Ba5Mg7Ag2Au5 intermetallic in #143
functional: ML-r2SCAN meta-GGA
CIE L*: 83.4